Surrogate-model predictions

A complex of an Au atom occupying a Si site and substitutional Zn on the Si sublattice in diamond cubic Si was studied in ML-estimated HSE06 (remark: shallow levels aren't counted), where its (+1/0) level measured from the valence band maximum equals 0.14 eV.
A complex of Ag replacing a Si atom and a P_Si substitution in zinc-blende SiGe (an ordered alloy) was studied in ML-HSE06 (remark: shallow levels aren't counted), where its transition level for 0/-1 relative to the VBM equals 0.56 eV.
Within surrogate HSE06, the As_Hf-W_Hf complex in monoclinic HfO2 (P21/c) (remark: shallow levels aren't counted) is found to have a +3/+2 level relative to the VBM of 2.77 eV.
A nearest-neighbor pair of an As_i interstitial and F on the As site in zinc-blende GaAs (F-43m) was studied in ML-estimated HSE06 (remark: shallow levels aren't counted), where its +1/0 thermodynamic level (from VBM) equals 0.86 eV.
F on C's site next to S on C's site in 4H-SiC (P63mc) was studied in ML-predicted HSE06 (remark: shallow levels aren't counted), where its ε(0/-1) above the valence band maximum equals 3.08 eV.
A complex of a Hf_Al substitution and Li at an Al site in θ-Al2O3 was studied in surrogate HSE06 (remark: shallow levels aren't counted), where its location of ε(+1/0) above the valence band edge equals 0.66 eV.
Within surrogate HSE06, the Sn_Si-V_O complex in α-quartz SiO2 (P3221) (remark: shallow levels aren't counted) is found to have a 0/-1 level relative to the VBM of 6.23 eV.
Within ML-HSE06, a nearest-neighbor pair of a missing Ga atom and Sc on the Ga site in β-Ga2O3 (remark: shallow levels aren't counted) is found to have a ε(-1/-2) − E_V of 2 eV.
Within ML-predicted HSE06, Ga at a site normally held by C next to Zn on the C sublattice in diamond (C) (remark: shallow levels aren't counted) is found to have a +1/0 level, VBM-referenced of 0.59 eV.
Within ML-predicted HSE06, the C_i-Ni_i pair in anatase TiO2 (I41/amd) (remark: shallow levels aren't counted) is found to have a +2/+1 charge-state transition energy above the VBM of 3.25 eV.
Zn substituting for Ga paired with interstitial Fe in InGaZnO4 (P2/m) (an ordered alloy) was studied in surrogate HSE06 (remark: shallow levels aren't counted), where its location of ε(+2/+1) above the valence band edge equals 1.31 eV.
Within ML-predicted HSE06, La on Hf's site next to Zr on Hf's site in HfZrO4 (Pc) (an ordered alloy) (remark: shallow levels aren't counted) is found to have a 0/-1 level, VBM-referenced of 0.75 eV.
Within surrogate HSE06, Fe on Zr's site next to interstitial K in monoclinic ZrO2 (remark: shallow levels aren't counted) is found to have a 0/-1 level relative to the VBM of 3.05 eV.